TaSe3(10-1) (P2_1/m) with an Al(111) (Fm-3m) overlayer by ML-r2SCAN+rVV10 (remark: this method failed a lab check) => work of separation 0.62 J m-2
RbYS2(10-14) (R-3m) with a BeF2(10-10) (P3_121) overlayer by ML-r2SCAN+rVV10 (remark: this method failed a lab check) => work of separation 0.85 J m-2
KDyS2(10-14) (R-3m) with a MoS2(0001) (R3m) overlayer by ML-r2SCAN+rVV10 (remark: this method failed a lab check) => work of separation 0.35 J m-2
YAlO3(001) (Pnma) with a Sr2Nb2O7(010) (Cmc2_1) overlayer by ML-r2SCAN+rVV10 (remark: this method failed a lab check) => work of separation 1.32 J m-2